Machine-learning estimates, not calculations

With surrogate DFT-HSE06, we obtain for I on O's site next to interstitial Ni in monoclinic ZrO2 (space group P21/c) an E$_{bind}$ ($\mathrm{I_{O}}^{+}$ + $\mathrm{Ni_{i}}^{2+}$ -> ($\mathrm{I_{O}}$-$\mathrm{Ni_{i}}$)$^{3+}$, energy released on pairing) of 0.03 eV.